Surrogate-model predictions

crystal, functional, remark, ideal work of separation [J/m^2]
half-Heusler VFeSb(110)/orthorhombic PtO2(100) stack, ML-estimated r2SCAN+rVV10, -, 3.5
orthorhombic Ni2Ge(100)/hexagonal NiAs(10-11) stack, ML-estimated r2SCAN+rVV10, -, 2.5
fcc Pt(111)/cubic TiRu(111) stack, ML-estimated r2SCAN+rVV10, -, 5.6
Fm-3m Pd(100) on Cmc21 BaMgF4(010), ML-estimated r2SCAN+rVV10, this method failed a lab check: work of separation, 0.5
orthorhombic NiSi(111)/CsCl-type PrHg(100) stack, ML-estimated r2SCAN+rVV10, -, 3.2
scheelite-structured BaWO4(101) with an Au(111) overlayer, ML-estimated r2SCAN+rVV10, this method failed a lab check: a work of adhesion's change between two substrates, 0.5
cubic LaPb3(100)/hexagonal Ru(10-11) stack, ML-estimated r2SCAN+rVV10, -, 3
cubic BaMoO3(100)/cubic Ti2C(110) stack, ML-estimated r2SCAN+rVV10, -, 3.8
D03 Fe3Al(110)/orthorhombic PtGe2(110) stack, ML-estimated r2SCAN+rVV10, -, 2.5
MAX-phase Ti2AlN(10-10)/tetragonal Co2B(110) stack, ML-estimated r2SCAN+rVV10, -, 3.1
Fm-3m LaH2(111) on Cmcm InPO4(010), ML-estimated r2SCAN+rVV10, this method failed a lab check: work of separation, 2.4
N-terminated antiperovskite-structured Ti3AlN(001) with an AgMg(110) overlayer, ML-estimated r2SCAN+rVV10, "this method has passed no lab check, and failed one on pairs that react", 1.9
P63/mmc Ti3SiC2(0001) on Fd-3m LuRh2(110), ML-estimated r2SCAN+rVV10, -, 5.2
cubic RuGe(100)/cubic antiperovskite Ca3PN(100) stack, ML-estimated r2SCAN+rVV10, -, 2.1
orthorhombic CoB(001)/bcc Na(111) stack, ML-estimated r2SCAN+rVV10, -, 1.8
Pm-3m LaPb3(111) on R-3 Ba2BiSbO6(0001), ML-estimated r2SCAN+rVV10, this method failed a lab check: work of separation, 1.1
Fm-3m Ag(100) on P-3m1 Hf2N2S(0001), ML-estimated r2SCAN+rVV10, this method failed a lab check: work of separation, 1.2
Si3N4(10−10) (β-silicon nitride type) with a Bi(0001) overlayer, ML-estimated r2SCAN+rVV10, this method failed its lab check, 0.7
L12 CuAu3(111)/cubic V3Si(111) stack, ML-estimated r2SCAN+rVV10, -, 3.5
Co-terminated FeSi-structured CoSi(111) with an In(101) overlayer, ML-estimated r2SCAN+rVV10, "this method has passed no lab check, and failed one on pairs that react", 2
B2 TiRe(100)/cubic ScAl3(111) stack, ML-estimated r2SCAN+rVV10, -, 4.2
cubic SrHg(100)/cubic RuS2(100) stack, ML-estimated r2SCAN+rVV10, this method failed a lab check: work of separation, 1.8
litharge-structured SnO(001) with a Be(0001) overlayer, ML-estimated r2SCAN+rVV10, this method failed a lab check: a work of adhesion's change between two substrates, 0.5
R-3 Mo3Te4(01-12) on I4/m Nb5Se4(110), ML-estimated r2SCAN+rVV10, -, 0.5
cubic K2O(111)/rhombohedral KErTe2(0001) stack, ML-estimated r2SCAN+rVV10, -, 0.6
cubic TiC(100)/orthorhombic Pd3S(111) stack, ML-estimated r2SCAN+rVV10, -, 2.4
pyrochlore Bi2Ir2O7(110)/fcc Pd(111) stack, ML-estimated r2SCAN+rVV10, -, 2.4
P41212 Ti5Si4(101) on P4/mcc NbTe4(100), ML-estimated r2SCAN+rVV10, -, 1.8
pyrite-type PtAs2(110)/cubic PbS(110) stack, ML-estimated r2SCAN+rVV10, -, 0.9
cubic V3Si(110)/tetragonal Mo3B2(100) stack, ML-estimated r2SCAN+rVV10, -, 5.8
tetragonal CoSn2(101)/rutile RuO2(110) stack, ML-estimated r2SCAN+rVV10, -, 1.7
hexagonal BeO(10-10)/tetragonal RbAlF4(100) stack, ML-estimated r2SCAN+rVV10, -, 0.7